Formula & Space group & System & Theory & E$_m$ [eV] \\
\hline
Bi$_2$Se$_6$S$_3$ & R-3m & Bi$_{i}$ migration, ion charge: 3, path: the easiest & ML-r²SCAN+rVV10 on a learned potential's paths & 0.98 \\
AgZnInSe$_3$ & Cm & Ag$_{i}$ migration, ion charge: 1, path: the easiest & ML-r²SCAN+rVV10 on a learned potential's paths & 0.09 \\
Bi$_2$Se$_3$ (bismuth selenide) & R-3m & Bi vacancy migration, ion charge: 3, path: the easiest & ML-r²SCAN+rVV10 on a learned potential's paths & 1.29 \\
CuOsO$_4$ & C2/m & Cu$_{i}$ migration, ion charge: 3, path: the easiest & ML-r²SCAN+U on a learned potential's paths & 0.33 \\
Sr3Bi(CN2)2F5 & Cm & Sr migration by the interstitial mechanism, charge: 2, path: the easiest & ML-HSE06 on a learned potential's paths & 0.84 \\
Sc$_2$B$_3$N$_5$ & P2$_1$ & Sc vacancy migration, ion charge: 3, path: the easiest & ML-r²SCAN on a learned potential's paths & 2.36 \\
LaRh4B4 & P42/nmc & B migration by the vacancy mechanism, path: the easiest & ML-r²SCAN on a learned potential's paths & 2.00 \\
Sr$_{30}$Zr$_2$TeO$_{33}$ & P-1 & Sr vacancy migration, ion charge: 3, path: the easiest & ML-HSE06 on a learned potential's paths & 1.49 \\
NaLiTlF$_5$ & C2/c & Li vacancy migration, ion charge: 1, path: the easiest & ML-HSE06 on a learned potential's paths & 0.59 \\
Y3Ni8Ru & R-3m & Ni migration by the interstitial mechanism, path: the easiest & ML-r²SCAN on a learned potential's paths & 0.56 \\
NaLiTe & P4/nmm & Li vacancy migration, ion charge: 1, path: the easiest & ML-r²SCAN+rVV10 on a learned potential's paths & 0.56 \\
antiperovskite Sr$_3$GeO & Pnma & Sr vacancy migration, ion charge: 2, path: the easiest & ML-HSE06 on a learned potential's paths & 0.50 \\
C$_3$H$_4$Cl$_2$N$_4$O$_4$ & Cc & C$_{i}$ migration, ion charge: 2, path: the easiest & ML-r²SCAN on a learned potential's paths & 0.70 \\
La$_6$In$_{16}$N & Im-3m & In vacancy migration, path: the easiest & ML-r²SCAN on a learned potential's paths & 0.40 \\
V$_3$OF$_{11}$ & P-1 & F vacancy migration, ion charge: -1, path: the easiest & ML-r²SCAN+U on a learned potential's paths & 0.43 \\
GaAlP2 & P-4m2 & Al migration by the interstitial mechanism, charge: 3, path: the easiest & ML-r²SCAN on a learned potential's paths & 1.27 \\
K$_2$CeBiSe$_4$ & P2/m & K vacancy migration, ion charge: 2, path: the easiest & ML-r²SCAN+rVV10 on a learned potential's paths & 0.81 \\
Nb$_{24}$B$_7$As$_8$ & Pbcm & As$_{i}$ migration, path: the easiest & ML-r²SCAN on a learned potential's paths & 1.21 \\
AgFeO$_2$ (silver ferrite) & R-3m & Ag$_{i}$ migration, ion charge: 1, path: the easiest & ML-HSE06 on a learned potential's paths & 0.13 \\
HfSi & Fm-3m & Si migration by the vacancy mechanism, path: the easiest & ML-r²SCAN on a learned potential's paths & 1.88 \\
Pb2HfO4 & R-3m & Pb migration by the vacancy mechanism, charge: 2, path: the easiest & ML-r²SCAN on a learned potential's paths & 1.18 \\
MgTiO3 & R3m & Mg migration by the vacancy mechanism, charge: 2, path: the easiest & ML-r²SCAN on a learned potential's paths & 1.79 \\
VIn$_3$Bi$_2$As$_2$S$_4$ & P-1 & S$_{i}$ migration, path: the easiest & ML-HSE06 on a learned potential's paths & 0.70 \\
Cs$_3$CuO$_3$ & P-1 & O vacancy migration, ion charge: -2, path: the easiest & ML-r²SCAN on a learned potential's paths & 0.89 \\